Machine-learning estimates for materials that may not exist.

With ML-r²SCAN, we obtain for Th4ZrNb2O15 (P21212) a predicted band gap of 3.74 eV.

Calculations on Ga<sub>4</sub>GeP<sub>3</sub> (No. 215) with ML-r²SCAN yield a predicted band gap of 0.00 eV.